# Predictions of a model fitted to DFT for possibly hypothetical materials (not calculations)

non-crystalline strontium barium oxynitride (Sr0.64Ba0.36O0.778N0.148)
functional: ML-r2SCAN+rVV10
remark: a learned potential made the glass
ΔE_f: -2.35 eV/atom

AuAgCaBa (space group Amm2)
functional: ML-r2SCAN
ħω_p: 3.80 eV

non-crystalline Ge0.64Si0.22Se0.14
functional: ML-r2SCAN+rVV10
remark: a learned potential made the glass
ΔE_f: 0.09 eV/atom

MnCsP2S7 (space group P3m1)
functional: ML-r2SCAN+rVV10
estimated E_gap: 0.08 eV

InSbS3 (space group C2/m), F dopant on a S site
functional: ML-r2SCAN+rVV10 with HSE06 band edges
remark: further charges may be stable
charge-state transition level (0/-1) referenced to the VBM: 1.39 eV

a-Fe0.55Bi0.29B0.16
functional: ML-r2SCAN
remark: a learned potential made the glass; the modulus is about 15% above a fully relaxed glass's
tensile modulus: 66 GPa

film of V(110) on quartz-type SiO2(0001)
functional: ML-r2SCAN+rVV10
remark: this method failed a lab check
W_sep: 0.34 J m-2

non-crystalline germanium magnesium oxynitride (Ge0.91Mg0.09O1.036N0.583)
functional: an ML model of a learned potential
mass per unit volume: 3.84 g/cm^3

SrMg2Sb2(10-11) [P-3m1] covered by ZrAl3(001) [I4/mmm]
functional: ML-r2SCAN+rVV10
remark: this method failed a lab check
W_sep: 1.09 J m-2

crystalline AlTc/a-HfO2 stack, with 2 interfacial O atoms per nm²
functional: ML-r2SCAN
remark: a learned potential made the glass; this method failed a lab check
Φ_m,eff: 4.24 eV

Rb2LiV2SO9 (space group F-43m), at 300 K
functional: ML-r2SCAN+U
κ_L (isotopically pure): 0.99 W/m·K

Ni2Tl2O7 (space group R3m)
functional: ML-r2SCAN+U
m_h*: 4.3 m_e